Rough figures, taken from calculations and perturbed at random

formula, space group, case, method, remark, result
m-hafnia, -, In at the Hf position adjacent to Sc at the Hf position, approximate HSE06 hybrid DFT, -, (0/-1) thermodynamic transition level above the valence band edge 0.52 eV
zinc-blende SiGe, No. 216, "P at the Ge position adjacent to the O interstitial, an ordered alloy", approximate HSE06 hybrid DFT, -, "pair binding energy ((P_Ge–O_i)′ formed from P_Ge^{•} + O_i^{×} + 2 e⁻, positive = bound) 0.78 eV"
silicon, -, In substitutional adjacent to the Cu interstitial, approximate HSE06 hybrid DFT, at or just beyond a band edge in HSE06, (+1/0) thermodynamic transition level above the valence band edge -0.23 eV
zircon-type ZrSiO4, No. 141, "vacancy-assisted diffusion of substitutional N on O sites, 1+ charge state", approximate HSE06 hybrid DFT, "In r2SCAN a form with the empty site further from the guest, or the host further rearranged, lies up to 0.5 eV below the lowest compact form; The r2SCAN search in 96 sites also met a path whose top is at only about 1.8 eV", migration barrier Em in the [1 0 0] direction 2.4 eV
aluminum nitride, -, Mg at the Al position adjacent to the N vacancy, approximate HSE06 hybrid DFT, -, (0/-1) thermodynamic transition level above the valence band edge 5.08 eV
wurtzite BeO, P63mc, Li on Be's site next to interstitial H, approximate HSE06 hybrid DFT, -, "pair binding energy ((Li_Be–H_i)^{×} formed from Li_Be′ + H_i^{•}, positive = bound) 1.37 eV"
quartz (silicon dioxide), No. 154, C at the O position adjacent to Ga at the Si position, approximate HSE06 hybrid DFT, C_O–Ga_Si(+3) can rearrange into a lower defect; C_O–Ga_Si(+3) may not be converged; C_O–Ga_Si can rearrange into a lower defect; the host may rearrange around C_O–Ga_Si(+3), "pair binding energy (p-type limit, EF = Ev, positive = bound) 6.34 eV"
c-boron nitride, -, C at the B position adjacent to the N vacancy, approximate HSE06 hybrid DFT, C_B–v_N(-2) can rearrange into a lower defect; the host may rearrange around C_B–v_N(-2); C_B–v_N can rearrange into a lower defect, (0/-2) thermodynamic transition level above the valence band edge 5.04 eV
zinc telluride, -, Te vacancy adjacent to the H interstitial, approximate HSE06 hybrid DFT, the host may rearrange around v_Te–H_i(-1); v_Te–H_i can rearrange into a lower defect, (+1/-1) thermodynamic transition level above the valence band edge 1.05 eV
4H-silicon carbide, No. 186, B at the C position adjacent to the F interstitial, approximate HSE06 hybrid DFT, -, "pair binding energy ((B_C–F_i)^{×} formed from B_C′ + F_i^{•}, positive = bound) 2.18 eV"
wurtzite GaN, P63mc, Mn on Ga's site next to interstitial Li, approximate HSE06 hybrid DFT, -, "pair binding energy ((Mn_Ga–Li_i)^{••} formed from Mn_Ga^{•} + Li_i^{•}, positive = bound) -0.45 eV"
Al2O3, C2/m, "Zn migration by the vacancy mechanism, θ-phase, on Al's site, paired with a vacancy of Al, charge -4", approximate r2SCAN meta-GGA, "The guest and the vacancy have formal charges of one sign, so they may repel, and be kept together only by the definition", migration barrier Em in the [0 1 0] direction 1.74 eV
HfZrO4, Pc, "La on Zr's site next to Sr on Hf's site, an ordered alloy", approximate HSE06 hybrid DFT, the host may rearrange around La_Zr–Sr_Hf(+2); the host may rearrange around Sr_Hf(+2), "pair binding energy ((La_Zr–Sr_Hf)^{••} formed from La_Zr^{×} + Sr_Hf^{••}, positive = bound) 0.24 eV"
beta-Ga2O3, C2/m, Be on Ga's site next to Li on Ga's site, approximate HSE06 hybrid DFT, -, "pair binding energy ((Be_Ga–Li_Ga)^{×} formed from Be_Ga^{×} + Li_Ga^{×}, positive = bound) 0.41 eV"
IGZO, No. 10, "Zn-on-Ga antisite defect adjacent to a Zn-on-Ga antisite defect, an ordered alloy", approximate HSE06 hybrid DFT, -, "pair binding energy ((Zn_Ga–Zn_Ga)^{×} formed from Zn_Ga^{×} + Zn_Ga^{×}, positive = bound) 0.14 eV"
gallium(III) arsenide, -, Cu at the Ga position adjacent to Te at the As position, approximate HSE06 hybrid DFT, -, "pair binding energy (neutral pair from neutral constituents, positive = bound) 1.61 eV"
NiSi, Pnma, "Ru migration by the vacancy mechanism, orthorhombic, on Ni's site, paired with a vacancy of Ni", approximate r2SCAN meta-GGA, -, migration barrier Em in the [1 0 0] direction 2.43 eV
beta-silicon nitride, -, P at the Si position adjacent to Ti at the Si position, approximate HSE06 hybrid DFT, some electrons of P_Si–Ti_Si(-3) may be the host's own, "pair binding energy ((P_Si–Ti_Si)′′′ formed from P_Si′′ + Ti_Si′, positive = bound) 0.45 eV"
bixbyite indium(III) oxide, No. 206, C at the O position adjacent to Hf at the In position, approximate HSE06 hybrid DFT, -, "pair binding energy (n-type limit, EF = Ec, positive = bound) -0.08 eV"
zinc(II) oxide, -, In at the Zn position adjacent to Mg at the Zn position, approximate HSE06 hybrid DFT, -, "pair binding energy (neutral pair from neutral constituents, positive = bound) -0.27 eV"
gallium antimonide, -, "vacancy-assisted diffusion of substitutional Fe on Ga sites, 3- charge state, unpaired electrons: 5", approximate r2SCAN meta-GGA, -, ΔEm for 3D migration 1.65 eV
diamond (carbon), -, Ge substitutional adjacent to a Sn substitutional, approximate HSE06 hybrid DFT, Ge_C–Sn_C(0) may not be converged, "pair binding energy (neutral pair from neutral constituents, positive = bound) -3.19 eV"
GeO2, P3121, "Sn migration by the interstitial mechanism, α-quartz, charge +2", approximate r2SCAN meta-GGA, -, migration barrier Em in the [0 0 1] direction 0.39 eV
monoclinic zirconium dioxide, No. 14, "Be interstitial migration, 2+ charge state", approximate r2SCAN meta-GGA, -, migration barrier Em in the [0 0 1] direction 0.83 eV